- Rb2CdF4 in I4/mmm, (001) surface: ML-r²SCAN+rVV10 IP 6.0 eV
- Hf1 Na1 O4 Rh1 in Imma, (112) slab: ML-DFT (r2SCAN) IP 4.5 eV
- Hf2 N2 Te1 in P2<sub>1</sub>/m, (010) slab: ML-DFT (r2SCAN) IP 5.2 eV
- La2 Ni1 S6 Zn1 in P2<sub>1</sub>, (101) slab: ML-DFT (r2SCAN) IP 5.3 eV
- Ge2 O5 Ti1 in Amm2, (100) slab: ML-DFT (r2SCAN) IP 6.4 eV
- B3 La5 O18 Ti3 in C2/m, (10-1) slab: ML-DFT (r2SCAN) IP 6.1 eV
- Dy1 P5 in P2<sub>1</sub>/m, (100) slab: ML-DFT (r2SCAN) (remark: 4f levels left out) IP 4.6 eV
- Ir4 O19 Sr7 in Pm, (10-1) slab: ML-DFT (r2SCAN) IP 4.7 eV
- Mg1 O8 Sn3 Zn1 in Cm, (100) slab: ML-r²SCAN+U+rVV10 IP 7.0 eV
- Li4 Na2 O12 Si3 Sr3 in I4/mcm, (213) slab: ML-r²SCAN+rVV10 IP 4.4 eV
- Br4 Li1 Mn1 in P2<sub>1</sub>/c, (001) slab: ML-r²SCAN+rVV10 IP 7.1 eV
- Cd1 O24 Pb7 Ti4 Zr4 in Fmm2, (100) slab: ML-DFT (r2SCAN) IP 5.6 eV
- Ba1 Mg4 O5 in I4/m, (310) slab: ML-DFT (r2SCAN) IP 3.9 eV
- O15 Sb1 V5 in P4/n, (001) slab: ML-r²SCAN+rVV10 IP 8.4 eV
- Ti2SiO6 in Ibam, (121) surface: ML-r²SCAN+rVV10 IP 7.8 eV
- Mg1 O6 Pd1 S1 in P312, (0001) slab: ML-DFT (r2SCAN) IP 8.2 eV
- As3 Li7 Na6 S17 U1 in P2<sub>1</sub>/m, (001) slab: ML-r²SCAN+rVV10 IP 5.1 eV
- Bi3 F26 Hf1 Na7 in Pnma, (100) slab: ML-DFT (r2SCAN) IP 9.4 eV
- Si14Ge29 in P41212, (100) surface: ML-DFT (r2SCAN) IP 4.9 eV
- ScGaO3 in Pnma, (011) surface: ML-DFT (r2SCAN) IP 6.7 eV
- Ag3 Se4 V1 in P-43m, (331) slab: ML-DFT (r2SCAN) IP 4.8 eV
- C14H18O6 in P-1, (010) surface: ML-r²SCAN+rVV10 IP 5.4 eV
- Na3GaO3 in R-3c, (0001) surface: ML-r²SCAN+rVV10 IP 4.1 eV
- CoScS3 in Pnma, (121) surface: ML-r²SCAN+rVV10 IP 5.8 eV